Estimated by a model fitted to DFT

We ran ML-estimated HSE06 hybrid DFT on the Ca_Zr–S_O center in monoclinic ZrO₂ (P2₁/c) (remark: shallow levels aren't counted) and found that its (2+/0) defect level below the bottom of the conduction band is 3.32 eV.

When Cr migration by the interstitial mechanism in WS2 (P63/mmc) (bulk 2H, charge 0) is calculated with ML-predicted HSE06 hybrid DFT, the migration barrier is 1.14 eV.

We ran ML-HSE06 hybrid DFT on interstitial Cl next to interstitial K in diamond cubic Si (Fd-3m) and found that its E_bind for E_F at the VBM (positive = bound) is -0.02 eV.

When the C_Se–N_Se center in ZnSe is calculated with ML-estimated HSE06 hybrid DFT, the E_bind for C_Se²⁻ + N_Se¹⁻ ⇌ (C_Se-N_Se)³⁻ (positive = bound) is -0.59 eV.

We ran surrogate HSE06 hybrid DFT on the Ba_Si–S_O center in low quartz (SiO₂) (remark: shallow levels aren't counted) and found that its (1-/2-) defect level above the top of the valence band is 4.66 eV.

When the N_As–Crᵢ center in GaAs is calculated with ML-estimated HSE06 hybrid DFT (remark: shallow levels aren't counted), the (2+/1+) defect level above the top of the valence band is 0.02 eV.

When Mo on Ga's site next to interstitial Li in wurtzite GaN (P63mc) is calculated with surrogate HSE06 hybrid DFT (remark: shallow levels aren't counted), the (1+/0) defect level above the top of the valence band is 3.03 eV.

We ran estimated HSE06 hybrid DFT on the Ga_O–V_Hf center in HfSiO₄ (I4₁/amd) and found that its E_bind for Ga_O³⁺ + V_Hf²⁻ ⇌ (Ga_O-V_Hf)¹⁺ (positive = bound) is 7.91 eV.

We ran ML-HSE06 hybrid DFT on As on O's site next to interstitial F in MgO (Fm-3m) and found that its E_bind for As_O¹⁺ + Fᵢ⁰ ⇌ (As_O-Fᵢ)¹⁺ (positive = bound) is 2.56 eV.

When the Si_O–Y_Zn center in InGaZnO₄ (P2/m) (chemically ordered alloy) is calculated with ML-HSE06 hybrid DFT (remark: shallow levels aren't counted), the (1+/0) defect level above the top of the valence band is 2.19 eV.

We ran ML-estimated HSE06 hybrid DFT on Zr on Al's site next to interstitial Na in alpha-Al2O3 (R-3c) and found that its E_bind for Zr_Al¹⁻ + Naᵢ¹⁺ ⇌ (Zr_Al-Naᵢ)⁰ (positive = bound) is 1.26 eV.

When the N_O–Sr_Sc center in cubic Sc₂O₃ is calculated with ML-predicted HSE06 hybrid DFT, the E_bind for N_O⁴⁺ + Sr_Sc¹⁺ ⇌ (N_O-Sr_Sc)⁵⁺ (positive = bound) is 0.57 eV.